Formula	Space group	Case	Functional	Remark	Result
amorphous Ta95Pb5 oxide	-	-	ML-r²SCAN with HSE06's shift	a learned potential made the glass; this method failed a lab check	estimated optical band gap Eg from the Tauc plot 4.58 eV
BaAg2SnSe2S2 (100) surface	C2, No. 5	from the bulk band edges	ML-r²SCAN+rVV10	-	ionization potential 4.72 eV
La5Th3C8	R-3m, No. 166	neutral missing carbon atom, C-rich	ML-r2SCAN	-	defect formation enthalpy ΔHf 0.04 eV
NiSi2Sb (11-20) surface	P3m1, No. 156	-	ML-RPBE	-	RPBE-calculated hydrogen adsorption energy ΔE_H* -0.21 eV
Ta2AsPO10	Pm, No. 6	calculated at 300 K	ML-r2SCAN	-	lattice contribution to thermal conductivity in the isotopically pure limit 3.6 W/(m K)
Ba15Ag2HgI4F30	Cmmm, No. 65	-	ML-r2SCAN	-	estimated VBM–CBM gap 2.53 eV
MgFe2Cr3O8	Cm, No. 8	neutral missing oxygen atom, O-rich	ML-r²SCAN+U	-	defect formation enthalpy ΔHf 5.19 eV
Fe3Zr	P63/mmc	(0001) surface	ML-r2SCAN	-	WF 4.16 eV
Cd3Pb on amorphous ZrO2	-	-	ML-r2SCAN	a learned potential made the glass; this method failed a lab check	eWF 3.98 eV
Sr-122 (SrFe2As2)	I4/mmm, No. 139	-	ML-r2SCAN	without LO-TO splitting	ω_max(Γ) 267 cm-1
AlNi3Hg2	I41/amd, No. 141	-	ML-r²SCAN, quasi-harmonic to first order	-	average linear CTE at room temperature (r2SCAN) 16.4 ×10⁻⁶ K⁻¹
RbMgZrRhS5	P42/mnm	(110) surface	ML-r2SCAN	-	ionization potential 4.40 eV
NaCaPaO4	Imma	(112) surface, from the bulk band edges	ML-HSE06	-	ionization potential 6.41 eV
Ta12NbRu7Pt2	P2/c, No. 13	-	ML-r2SCAN	-	average linear thermal expansivity at room temperature 6.4 ×10⁻⁶ K⁻¹
amorphous Al40Mg39Ge17Nb4 oxide	-	-	ML-r²SCAN+rVV10	a learned potential made the glass	mass density ρm 3.51 g/cm³
barium orthostannate (Ba2SnO4)	I4/mmm, No. 139	-	ML-r2SCAN	-	rigidity modulus 57 GPa